# Estimates from a network trained on simulations for real and hypothetical materials (not first-principles results)

Fm-3m Au(111) on P-62m Pd2Si(0001) by ML-r2SCAN+rVV10 (remark: this method failed a lab check) => work of separation 2.6 J/m²
hexagonal GaN (10-10) covered by hexagonal Os (10-10) by ML-r2SCAN+rVV10 (remark: this method failed a lab check) => work of separation 2.9 J/m²
rhombohedral LiTaO3 (11-20) covered by cubic ZnTe (110) by ML-r2SCAN+rVV10 (remark: this method failed a lab check) => work of separation 0.5 J/m²
orthorhombic HfTe5 (010) covered by monoclinic AlGa3N4 (010) [wurtzite (11-20)] by ML-r2SCAN+rVV10 (remark: this method failed a lab check) => work of separation 0.3 J/m²
cubic CsHgF3 (110) covered by hexagonal BeO (10-10) by ML-r2SCAN+rVV10 (remark: this method failed a lab check) => work of separation 1.0 J/m²
P21/m MoTe2(001) on P-4m2 AlInP2(112) [zincblende (110)] by ML-r2SCAN+rVV10 (remark: this method failed a lab check) => work of separation 0.3 J/m²
rhombohedral InF3 (0001) covered by trigonal Ge2Sb2Te5 (0001) by ML-r2SCAN+rVV10 (remark: this method failed a lab check) => work of separation 0.2 J/m²
cubic Be2C (111) covered by rhombohedral Cr2O3 (0001) by ML-r2SCAN+rVV10 (remark: this method failed a lab check) => work of separation 1.8 J/m²
hexagonal CaAgP (10-10) covered by cubic HfC (100) by ML-r2SCAN+rVV10 (remark: this method failed a lab check) => work of separation 1.5 J/m²
C2/m PaOBr3(001) on I4/mmm ZrAl3(001), fit 2 by ML-r2SCAN+rVV10 (remark: this method failed a lab check) => work of separation 0.6 J/m²
monoclinic Cu6Sn5 (001) covered by orthorhombic PdS2 (001) by ML-r2SCAN+rVV10 (remark: this method failed a lab check) => work of separation 0.8 J/m²
P63/mmc RhTe(10-10) on R-3m BaNiF6(11-20) by ML-r2SCAN+rVV10 (remark: this method failed a lab check) => work of separation 0.4 J/m²
F-43m ZnSe(110) on P-4m2 InGaSb2(100) [zincblende (110)] by ML-r2SCAN+rVV10 (remark: this method failed a lab check) => work of separation 0.4 J/m²
rhombohedral MoS2 (0001) covered by monoclinic Lu2WO6 (001) by ML-r2SCAN+rVV10 (remark: this method failed a lab check) => work of separation 0.4 J/m²
cubic Ir (111) covered by cubic ZnTe (111)A by ML-r2SCAN+rVV10 (remark: this method failed a lab check) => work of separation 2.0 J/m²
tetragonal Pa (110) covered by cubic LaH2 (111) by ML-r2SCAN+rVV10 (remark: this method failed a lab check) => work of separation 1.7 J/m²
cubic Ti3InN (100) covered by orthorhombic AuSn4 (001) by ML-r2SCAN+rVV10 (remark: this method failed a lab check) => work of separation 2.2 J/m²
cubic K2S (111) covered by cubic ScPt3 (111) by ML-r2SCAN+rVV10 (remark: this method failed a lab check) => work of separation 0.7 J/m²
hexagonal In2S3 (10-10) covered by cubic NiO (100) by ML-r2SCAN+rVV10 (remark: this method failed a lab check) => work of separation 0.7 J/m²
trigonal SrSb2O6 (11-20) covered by tetragonal Na2HgO2 (001) by ML-r2SCAN+rVV10 (remark: this method failed a lab check) => work of separation 0.8 J/m²
tetragonal MnIr (110) covered by hexagonal NbSe2 (0001) by ML-r2SCAN+rVV10 (remark: this method failed a lab check) => work of separation 2.0 J/m²
P-3m1 Ge2As2Te5(0001) on Cmcm SrSn(001), fit 3 by ML-r2SCAN+rVV10 (remark: this method failed a lab check) => work of separation 0.6 J/m²
orthorhombic SrGa2Te4 (010) covered by tetragonal KN3 (100) by ML-r2SCAN+rVV10 (remark: this method failed a lab check) => work of separation 0.4 J/m²
P-4m2 InGaP2(001) [zincblende (100)] on I-42m Ag2ZnSnS4(110) by ML-r2SCAN+rVV10 (remark: this method failed a lab check) => work of separation 1.1 J/m²